Crystal; Symmetry; Method; ε2 at 633 nm
La3ScN; Pm-3m, no. 221; ML-r2SCAN+rVV10; 17.6
Ca4NiAuN2; Amm2, no. 38; ML-r2SCAN; 11.6
TiCu2Ni2Ag3Au9; C2/m; ML-r2SCAN; 23.4
Al2Zn5B3; Ibam, no. 72; ML-r2SCAN; 27.4
SrRuAl11; C2/m, no. 12; ML-r2SCAN; 31.3
Ni2TaSi; Cmcm, no. 63; ML-r2SCAN; 25.7
Ca2Sc2Ga2IrRh; R3m, no. 160; ML-r2SCAN; 12.4
TaNb2Pt3; P4/mmm, no. 123; ML-r2SCAN; 31.7